Machine-learning estimates, not calculations

Task: estimate the ML-HSE06 result for Ge on the Zr site paired with W in place of one Zr atom in monoclinic ZrO2 in P21/c.
Answer: pair binding energy (Ge_Zr(0) + W_Zr(+2) → Ge_Zr–W_Zr(+2)) 0.47 eV

Task: estimate the ML-HSE06 result for one Re atom in place of a host Al atom next to one Cd atom in place of a host La atom in rhombohedral perovskite LaAlO3.
Answer: binding energy of the -1 complex 0.3 eV

Task: estimate the ML-HSE06 result for a complex of one Mn atom in place of a host Al atom and Si at a site normally held by Al at nearest-neighbour separation in w-AlN.
Answer: binding energy (positive if they attract) (Mn_Al(+2) + Si_Al(+1) → Mn_Al–Si_Al(+3)) -1.09 eV

Q: What does surrogate HSE06 give for the Cu_Zr-O_i complex in HfZrO4 in Pc (an ordered alloy)?
A: The binding energy associated with Cu_Zr(0) + O_i(0) → Cu_Zr–O_i(0) is 1.49 eV.

Q: What does ML-estimated HSE06 give for Si on C's site next to interstitial vanadium (V, which isn't a vacancy) in C in Fd-3m?
A: The binding energy of the complex (positive if bound) for Fermi level at the valence band maximum is 0.28 eV.

Task: estimate the estimated HSE06 result for Cu replacing a Sr atom next to substitutional Li on the Ti sublattice in tetragonal SrTiO3.
Answer: neutral binding energy 0.89 eV

Q: What does ML-predicted HSE06 give for Cl on O's site next to interstitial F in rock-salt MgO?
A: The E_B (neutral) is 6.25 eV.

Task: estimate the surrogate HSE06 result for the I_O-Ta_Hf complex in polar orthorhombic HfO2.
Answer: binding energy (positive if they attract) (I_O(-1) + Ta_Hf(-4) → I_O–Ta_Hf(-5)) 1.11 eV